According to ML-r²SCAN+rVV10, 1L HfS2 supported on Zn (10-10) has an unrelaxed work of adhesion of 0.43 J/m².